Approximate values from a learned model (not first-principles results)

ML-r2SCAN+rVV10 gives Fm-3m LiBr(110) on P4/nmm PrOCl(001) (remark: this method failed a lab check) an interface separation energy of 0.4 J m-2. ML-r2SCAN+rVV10 predicts that Ta5Ge3(110) with a SiO2(001) (P41212) overlayer, coincidence cell 2 (remark: this method failed a lab check) has an interface separation energy of 2.9 J m-2. ML-r2SCAN+rVV10 gives Rb2PtCl6(100) with a Ni2B(101) overlayer (remark: this method failed a lab check) an interface separation energy of 0.5 J m-2. ML-r2SCAN+rVV10 predicts that HoN(100) with a hexagonal CdS(11-20) overlayer, coincidence cell 2 (remark: this method failed a lab check) has an interface separation energy of 0.7 J m-2. ML-r2SCAN+rVV10 gives BeO(10-10) with an InSe(0001) (P-6m2) overlayer (remark: this method failed a lab check) an interface separation energy of 0.3 J m-2. ML-r2SCAN+rVV10 gives AlInN2(010) [wurtzite (10-10)] with a Ni2Si(001) overlayer (remark: this method failed a lab check) an interface separation energy of 2.9 J m-2. ML-r2SCAN+rVV10 gives TaNi2(112) with a NdGa2(0001) overlayer, coincidence cell 3 (remark: this method failed a lab check) an interface separation energy of 3.9 J m-2. ML-r2SCAN+rVV10 predicts that cubic LaAlO3(100) with a Nb5Te4(110) overlayer, coincidence cell 2 (remark: this method failed a lab check) has an interface separation energy of 0.9 J m-2. ML-r2SCAN+rVV10 gives Fm-3m HfN(100) on Cmcm ZrGe2(021) (remark: this method failed a lab check) an interface separation energy of 2.0 J m-2. ML-r2SCAN+rVV10 gives Mo5Si3(110) with an AlP(110) overlayer (remark: this method failed a lab check) an interface separation energy of 2.5 J m-2. ML-r2SCAN+rVV10 predicts that I-42d ZnGeP2(100) on I4/mcm Ta2Ni(101) (remark: this method failed a lab check) has an interface separation energy of 3.7 J m-2. ML-r2SCAN+rVV10 gives tetragonal GeO2(100) with a CuCl(110) overlayer (remark: this method failed a lab check) an interface separation energy of 0.3 J m-2.